Machine-learning estimates, not calculations

Formula	Space group	Case	Functional	Result
cubic boron nitride	-	complex formed by substitutional Cu on the B site and substitutional Ta on the B site	ML-HSE06	binding energy (positive if they attract) (between neutral defects) 6.4 eV
wurtzite ZnO	P63mc	Fe on Zn's site next to Sn on Zn's site	surrogate HSE06	binding energy (positive if they attract) (Fe_Zn(0) + Sn_Zn(+1) + e⁻ → Fe_Zn–Sn_Zn(0)) 0.17 eV
baddeleyite-type hafnium dioxide	-	In-vacancy pair (InHf–VHf)	ML-estimated HSE06	binding energy (positive if they attract) (In_Hf(-1) + v_Hf(-2) → In_Hf–v_Hf(-3)) 0.08 eV
4H-silicon carbide	No. 186	Bi-F pair (Bi_Si–F_i)	estimated HSE06	binding energy (positive if they attract) (between neutral defects) 3.5 eV
α-quartz silicon dioxide	-	Mg-Nb pair (MgSi–NbSi)	ML-estimated HSE06	binding energy (positive if they attract) (Mg_Si(0) + Nb_Si(+1) → Mg_Si–Nb_Si(+1)) 1.66 eV
rhombohedral lanthanum aluminum oxide	-	Re-vacancy pair (ReLa–VO)	estimated HSE06	binding energy (positive if they attract) (between neutral defects) 0.73 eV
sapphire (aluminium oxide)	-	Cu interstitial adjacent to a vanadium interstitial	ML-predicted HSE06	binding energy (positive if they attract) (Cu_i(+2) + vanadium_i(+2) → Cu_i–vanadium_i(+4)) -0.97 eV
rutile stannic oxide	-	Se-Mn pair (Se_O–Mn_i)	ML-predicted HSE06	binding energy (positive if they attract) (Fermi level at mid-gap) 0.24 eV
AlN (aluminum nitride)	-	La-vacancy pair (LaAl–VN)	ML-HSE06	binding energy (positive if they attract) (La_Al(0) + v_N(+2) → La_Al–v_N(+2)) 1.95 eV
zinc-blende ZnS	F-43m	P on Zn's site next to interstitial Co	estimated HSE06	binding energy (positive if they attract) (between neutral defects) 2.24 eV
Si (silicon)	-	Cu-O pair (Cu_i–O_i)	ML-HSE06	binding energy (positive if they attract) (Cu_i(+1) + O_i(0) → Cu_i–O_i(+1)) 0.28 eV
A-type lanthanum(III) oxide	-	N-Si pair (NO–SiLa)	ML-predicted HSE06	binding energy (positive if they attract) (between neutral defects) 3.03 eV
GaAs (gallium(III) arsenide)	-	Al-Zn pair (AlGa–ZnGa)	surrogate HSE06	binding energy (positive if they attract) (Al_Ga(0) + Zn_Ga(-1) → Al_Ga–Zn_Ga(-1)) 0 eV
InGaZnO4	P2/m	Ba on In's site next to Mg on In's site, an ordered alloy	ML-predicted HSE06	binding energy (positive if they attract) (Fermi level at the conduction band's bottom) -0.23 eV
2H-molybdenum(IV) sulfide	-	Ca-Ga pair (CaMo–GaMo)	ML-estimated HSE06	binding energy (positive if they attract) (Ca_Mo(0) + Ga_Mo(-1) → Ca_Mo–Ga_Mo(-1)) 0.99 eV
baddeleyite (zirconium oxide)	-	Sn-Y pair (SnZr–YZr)	ML-HSE06	binding energy (positive if they attract) (Sn_Zr(0) + Y_Zr(-1) → Sn_Zr–Y_Zr(-1)) 0.11 eV
ZnTe	F-43m	Lu on Zn's site next to Mo on Zn's site	estimated HSE06	binding energy (positive if they attract) (between neutral defects) 0.72 eV
zircon-type hafnium orthosilicate	-	B-Be pair (B_Si–Be_i)	ML-predicted HSE06	binding energy (positive if they attract) (Fermi level at the conduction band's bottom) -0.66 eV
2H-tungsten disulphide	-	F-H pair (F_S–H_i)	ML-HSE06	binding energy (positive if they attract) (F_S(+1) + H_i(+1) → F_S–H_i(+2)) -0.02 eV
ZrSiO4 (zirconium orthosilicate)	No. 141	Mo-Be pair (Mo_Si–Be_i)	ML-predicted HSE06	binding energy (positive if they attract) (Mo_Si(-2) + Be_i(0) → Mo_Si–Be_i(-2)) 1.36 eV
HfZrO4	Pc	N on O's site next to a vacancy of Hf, an ordered alloy	surrogate HSE06	binding energy (positive if they attract) (N_O(-1) + v_Hf(-4) → N_O–v_Hf(-5)) -0.68 eV
MgO (magnesia)	-	Ca-vacancy pair (CaMg–VMg)	ML-predicted HSE06	binding energy (positive if they attract) (Fermi level at the conduction band's bottom) 0.19 eV
beta-gallia	No. 12	Cu-Se pair (CuGa–SeO)	estimated HSE06	binding energy (positive if they attract) (Cu_Ga(0) + Se_O(0) → Cu_Ga–Se_O(0)) 1.49 eV
sinoite (disilicon dinitride oxide)	-	Ga-P pair (GaSi–PSi)	ML-predicted HSE06	binding energy (positive if they attract) (Fermi level at the valence band's top) 0.38 eV